- BeCu/β-Ga2O3 (-201): ML-r²SCAN with HSE06 band edges (remark: this method failed a lab check) electron barrier -0.3 eV
- LaSe/c-BN (001): ML-r²SCAN with HSE06 band edges (remark: this method failed a lab check) electron barrier 3.2 eV
- YSn3/GaN (0001): ML-r²SCAN with HSE06 band edges (remark: this method failed a lab check) electron barrier 1.2 eV
- Ta on 3C-SiC(110): ML-r²SCAN with HSE06 band edges (remark: this method failed a lab check) electron barrier 0.3 eV
- ScCu on BeTe(001): ML-r²SCAN with HSE06 band edges (remark: this method failed a lab check) electron barrier 1.2 eV
- Sr5Ge3 on 4H-SiC(000-1): ML-r²SCAN with HSE06 band edges (remark: this method failed a lab check) electron barrier 2.6 eV
- TiPt8/6H-SiC (0001): ML-r²SCAN with HSE06 band edges (remark: this method failed a lab check) electron barrier 1.7 eV
- VSb2/AlN (10-10): ML-r²SCAN with HSE06 band edges (remark: this method failed a lab check) electron barrier 2.4 eV